Approximate values from a learned model.

With ML-HSE06, we obtain for cubic RbDy2O6 in Fd-3m (remark: 4f levels left out) an estimated electronic band gap of 0.34 eV.